Neural-network predictions for materials that may not exist

Formula & Theory & Remark & Work of adhesion W$_{ad}$ for rigid separation [J/m²] \\
\hline
IrZr on amorphous Al2O3 & ML-r²SCAN & a learned potential made the glass & 3.0 \\
Hf$_{3}$Mg/amorphous Al$_{2}$O$_{3}$ & ML-r²SCAN & a learned potential made the glass & 2.5 \\
CdW/amorphous HfSiO$_{4}$ & ML-r²SCAN & a learned potential made the glass & 0.5 \\
largely disordered Ni3Sc on amorphous HfO2 & ML-r²SCAN & a learned potential made the glass & 3.7 \\
Be$_{3}$Tl/amorphous HfO$_{2}$, with 4.5 O/nm² at the interface & ML-r²SCAN & a learned potential made the glass & 3.6 \\
crystalline Zr$_{3}$AlN$_{4}$/amorphous HfSiO$_{4}$ & ML-r²SCAN & a learned potential made the glass & 1.5 \\
Pt3Re on amorphous ZrO2 & ML-r²SCAN & a learned potential made the glass & 1.7 \\
crystalline Ti$_{3}$Ru/amorphous HfO$_{2}$ & ML-r²SCAN & a learned potential made the glass & 4.2 \\